This document contains no calculations or measurements, only machine-learned estimates of what each named method would give. Some random noise has been added.

Next is interstitial Co attached to the dopant-decorated vacancy Mg2V in Ge (Fd-3m), where ML-predicted HSE06 puts the interstitial trapping energy (energy before capture minus energy after, neutral charge states throughout) at 1.78 eV.
With ML-predicted r2SCAN+rVV10, the relaxed film-substrate work of separation for the Ni(111)/Si3N4(0001) (β-silicon nitride structure) interface after the addition of a sheet density of 4.0e14 F atoms per cm² (remark: this method failed its lab check) is 1.11 J/m2.
For the work of separation after relaxation for the Ag(111)/Al-ended Ti2AlC(0001) (211 MAX structure) interface with O at 1/3 monolayer coverage (remark: not checked against measurements), the ML-predicted r2SCAN value is about 1.4 J/m2.
If you need the pair binding strength (energy by which the neutral pair lies below its separate neutral constituents) for one B atom in an interstitial position adjacent to Fe at a site normally held by Si in β-Si3N4, ML-predicted HSE06 gives 6.7 eV.
Here the pair binding energy for the Pd interstitial and W at an interstitial site side by side in SiGe, ordered as zinc blende (the real alloy is random) (remark: all defects neutral) is given by ML-predicted HSE06 as 0.7 eV.
